Calculated results with some random noise added

P on Si's site next to a vacancy of O in alpha-quartz SiO2 in P3221 was studied in approximate HSE06, where its transition level above valence band (+1/0) equals 5.53 eV. A C_Al substitution next to La on the Al site in α-Al2O3 in R-3c was studied in approximate HSE06, where its thermodynamic 0/-1 level above the valence band equals 4.94 eV. A nearest-neighbor pair of silicon on the hafnium site and magnesium replacing a hafnium atom in monoclinic HfO2 was studied in approximate HSE06 (remark: some electrons of Mg_Hf–Si_Hf(-3) may be the host's own; some electrons of Mg_Hf–Si_Hf(-4) may be the host's own; Mg_Hf–Si_Hf(-4) may not be converged), where its -3/-4 level relative to the VBM equals 5.85 eV. Within approximate HSE06, N on O's site in hafnon, HfSiO4 (remark: N_O(+5) may not be converged; the host may rearrange around N_O(+5)) is found to have a position of the +5/+2 level above the VBM of 1.08 eV. Within approximate HSE06, Be on the Ga sublattice next to Be on the Ga sublattice in wurtzite GaN is found to have a -1/-2 level relative to the VBM of 0.91 eV. A vacant Si site directly beside a vacancy left by a missing O atom in sinoite (Si2N2O) was studied in approximate HSE06 (remark: the host may rearrange around v_O–v_Si(+2); a lower state of v_O–v_Si(+2) may be missing), where its transition level above valence band (+2/0) equals 2.09 eV. Within approximate HSE06, the Al_Hf-Ga_Hf pair in Hf0.5Zr0.5O2 in hafnia's polar orthorhombic form, with Hf and Zr in alternate (001) planes (remark: the host may rearrange around Al_Hf–Ga_Hf(0)) is found to have a transition level for 0/-2 relative to the VBM of 1.54 eV. A vacant In site in In0.5Ga0.5As, with In and Ga in alternate (001) planes (the real alloy is mostly random) was studied in approximate HSE06 (remark: v_In can rearrange into a lower defect; at or just beyond a band edge in HSE06), where its transition level above valence band (-2/-3) equals 0.77 eV. The Y_Al-Zr_Al complex in wurtzite AlN was studied in approximate HSE06, where its 0/-1 ionization level above the VBM equals 5.05 eV.